Neural-network predictions.

With ML-r2SCAN+U, with HSE06's ε∞, we obtain for triclinic Pa2Fe3Mn3Li4O16 (space group P1) a low-frequency dielectric constant of 18. With ML-r2SCAN, we obtain for rhombohedral UY6O12 (space group R-3) a low-frequency dielectric constant of 16. With ML-r2SCAN+U and HSE06, we obtain for rhombohedral Mn3TeO6 (space group R-3) a low-frequency dielectric constant of 12. Calculations on MnGe(SeO4)3 (space group R3c) with ML-r2SCAN+U and HSE06 yield a low-frequency dielectric constant of 7. Calculations on rhombohedral CdZn3Mg2Te6 (space group R3m) with ML-r2SCAN and r2SCAN+rVV10 yield a low-frequency dielectric constant of 9. Calculations on Ca2CuO3 (space group P-1) with ML-r2SCAN yield a low-frequency dielectric constant of 14. With ML-r2SCAN and r2SCAN+rVV10, we obtain for monoclinic Sn2SrAs2 (space group P21) a low-frequency dielectric constant of 20. With ML-r2SCAN, we obtain for YGd2O4Cl (space group P4/mmm) a low-frequency dielectric constant of 17. Calculations on Ca3Mn2O6 (space group I4/mmm) with ML-r2SCAN and HSE06 yield a low-frequency dielectric constant of 21. With ML-r2SCAN, we obtain for tetragonal AlGaZn3O6 (space group I422) a low-frequency dielectric constant of 10. With ML-r2SCAN+U, with HSE06's ε∞, we obtain for K2Y2TiCu3O9 (space group P-1) a low-frequency dielectric constant of 16. Calculations on rhombohedral MnGeF6 (space group R-3) with ML-r2SCAN+U and HSE06 yield a low-frequency dielectric constant of 5.5.